Estimated by a model fitted to DFT

ThCu2P2(0001) [P-3m1]/BeTe(111)A [F-43m]; estimated r2SCAN+rVV10; ideal work of separation (W_sep): 1 J m⁻²
LiPb(10-11) [R-3m]/LaVO4(001) [P21/c]; estimated r2SCAN+rVV10 (remark: this method failed a lab check: work of separation); ideal work of separation (W_sep): 1.1 J m⁻²
CoAl2O4(100) [Fd-3m]/GaAs(100) [F-43m]; estimated r2SCAN+rVV10; ideal work of separation (W_sep): 1.9 J m⁻²
Y2C(0001) [R-3m]/Ru4Si3(001) [Pnma]; estimated r2SCAN+rVV10; ideal work of separation (W_sep): 3.2 J m⁻²
Mo3B2(100) [P4/mbm]/FeSn(20-21) [P6/mmm]; estimated r2SCAN+rVV10; ideal work of separation (W_sep): 3.3 J m⁻²
Sb(0001) [R-3m]/Ba2PbO4(110) [I4/mmm]; estimated r2SCAN+rVV10 (remark: this method failed a lab check: work of separation); ideal work of separation (W_sep): 0.6 J m⁻²
NiF2(100) [P42/mnm]/PrN(100) [Fm-3m]; estimated r2SCAN+rVV10; ideal work of separation (W_sep): 0.8 J m⁻²
Cu(100) [Fm-3m]/LaCuOS(001) [P4/nmm]; estimated r2SCAN+rVV10 (remark: this method failed a lab check: work of separation); ideal work of separation (W_sep): 1.9 J m⁻²